Calculated results with some random noise added

monoclinic HfO2, Si_Hf-Ti_Hf complex
functional: approximate HSE06
transition level above valence band (0/-1): 3.7 eV